Al₀.₄₃₇₅Ga₀.₅₆₂₅As/InP heterojunction, pseudomorphic on GaP(001) by ML-HSE06+SOC (remark: this method failed a lab check) → band offset CBM(InP) − CBM(Al₀.₄₃₇₅Ga₀.₅₆₂₅As) -0.4 eV